A fitted model's guesses (not first-principles results).

Q: What does ML-DFT-r2SCAN give for Be4CrCo8Ir (space group P-4n2)?
A: The magnetization is 0.708 T.

Q: What does ML-r2SCAN+U give for Ba2MnIn2SnO9 (space group R3m)?
A: The magnetization is 0.007 T.

Q: What does ML-DFT-r2SCAN give for IrNiAc4N2 (space group R3m)?
A: The magnetization is 0.025 T.

Q: What does ML-DFT-r2SCAN give for Tl5NiCo4 (space group P4/mmm)?
A: The magnetization is 0.246 T.

Q: What does ML-DFT-r2SCAN give for RuAlSr3 (space group P-43m)?
A: The magnetization is 0.029 T.

Task: estimate the ML-DFT-r2SCAN result for CuIr2Ba (space group P4/mmm).
Answer: magnetization 0.043 T

Task: estimate the ML-DFT-r2SCAN result for WCoZr4Mg2N6 (space group P6_3/mmc).
Answer: magnetization 0.006 T

Task: estimate the ML-r2SCAN+U result for NaCoSe2O6 (space group R3).
Answer: magnetization 0.021 T

Q: What does ML-r2SCAN+U give for InMnB7As11O41 (space group P-1)?
A: The magnetization is 0.068 T.

Q: What does ML-r2SCAN+U+rVV10 give for CoMnBr4O13 (space group Fdd2)?
A: The magnetization is 0.170 T.

Task: estimate the ML-r2SCAN+U result for FeOBr (space group P4/nmm).
Answer: magnetization 0.001 T

Q: What does ML-r2SCAN+U give for VKFr2F6 (space group R-3m)?
A: The magnetization is 0.131 T.